Calculated results with some random noise added

The germanium-fluorine pair (Ge_Zr–F_i) in monoclinic zirconium dioxide (P21/c) was studied in approximate HSE06 (remark: Ge_Zr–F_i can rearrange into a lower defect; the host may rearrange around F_i(0); F_i can rearrange into a lower defect), where its binding energy for Ge_Zr⁰ + F_i⁰ ⇌ (Ge_Zr–F_i)⁰ (isolated defects minus complex) equals 0.33 eV.
Within approximate HSE06, the boron-carbon pair (BSi–CO) in quartz (silicon dioxide) (P3221) (remark: B_Si–C_O(-3) has rearranged away from the named sites; B_Si–C_O(-3) may not be converged) is found to have a binding energy for Fermi energy at the conduction band edge (isolated defects minus complex) of -1.58 eV.
Within approximate HSE06, the tantalum-vacancy pair (TaHf–VO) in ordered Hf0.5Zr0.5O2 (Pc) (an ordered alloy) is found to have a binding energy for Ta_Hf⁺ + v_O⁰ ⇌ (Ta_Hf–v_O)⁺ (isolated defects minus complex) of 0.02 eV.
Within approximate HSE06, the tellurium-vacancy pair (TeAs–VGa) in zinc-blende gallium(III) arsenide (remark: v_Ga can rearrange into a lower defect) is found to have a binding energy for neutral pair from neutral constituents (isolated defects minus complex) of 2.19 eV.
Within approximate HSE06, the magnesium-scandium pair (MgSi–ScSi) in 4H-silicon carbide (P63mc) is found to have a binding energy for Mg_Si²⁻ + Sc_Si⁻ ⇌ (Mg_Si–Sc_Si)³⁻ (isolated defects minus complex) of -0.96 eV.
Within approximate HSE06, the vacancy-vacancy pair (VSr–VSr) in antiferrodistortive STO (remark: sensitive to the host's soft mode; the perfect host can distort, which the reference lacks; v_Sr–v_Sr(-4) may not be converged) is found to have a binding energy for v_Sr²⁻ + v_Sr²⁻ ⇌ (v_Sr–v_Sr)⁴⁻ (isolated defects minus complex) of -0.02 eV.
Within approximate HSE06, the indium-tin pair (InGa–SnGa) in wurtzite gallium(III) nitride (P63mc) is found to have a binding energy for neutral pair from neutral constituents (isolated defects minus complex) of -0.02 eV.
The aluminum-tantalum pair (AlHf–TaHf) in ferroelectric orthorhombic hafnia was studied in approximate HSE06, where its binding energy for Al_Hf⁻ + Ta_Hf⁻ ⇌ (Al_Hf–Ta_Hf)²⁻ (isolated defects minus complex) equals -0.53 eV.
Within approximate HSE06, the boron-boron pair (BC–BC) in cubic diamond (carbon) is found to have a binding energy for Fermi energy at mid-gap (isolated defects minus complex) of -1.92 eV.
Within approximate HSE06, the calcium-vacancy pair (CaLa–VLa) in rhombohedral LAO (R-3c) (remark: the host may rearrange around Ca_La–v_La(+1); a lower state of Ca_La–v_La(+1) may be missing) is found to have a binding energy for Ca_La⁰ + v_La⁺ ⇌ (Ca_La–v_La)⁺ (isolated defects minus complex) of 1.16 eV.
Within approximate HSE06, the yttrium-zinc pair (YAl–ZnAl) in alpha-aluminum oxide is found to have a binding energy for neutral pair from neutral constituents (isolated defects minus complex) of 0.15 eV.
Within approximate HSE06, the carbon-carbon pair (CN–CN) in wurtzite aluminum nitride (P63mc) (remark: C_N–C_N(+4) may not be converged; C_N(+5) may not be converged) is found to have a binding energy for Fermi energy at the valence band edge (isolated defects minus complex) of 2.2 eV.
Within approximate HSE06, the aluminum-carbon pair (AlB–CB) in h-boron nitride (P63/mmc) is found to have a binding energy for Al_B⁰ + C_B⁰ ⇌ (Al_B–C_B)⁰ (isolated defects minus complex) of 0.44 eV.
The boron-hydrogen pair (B_Si–H_i) in beta-silicon nitride was studied in approximate HSE06, where its binding energy for neutral pair from neutral constituents (isolated defects minus complex) equals 4.55 eV.
The germanium-titanium pair (GeGa–TiGa) in beta-gallium(III) oxide was studied in approximate HSE06, where its binding energy for Ge_Ga⁺ + Ti_Ga⁰ ⇌ (Ge_Ga–Ti_Ga)⁺ (isolated defects minus complex) equals 0.02 eV.
Mg on In's site next to O on P's site in zinc-blende InP (F-43m) was studied in approximate HSE06, where its binding energy for Mg_In⁻ + O_P⁺ ⇌ (Mg_In–O_P)⁰ (isolated defects minus complex) equals 0.35 eV.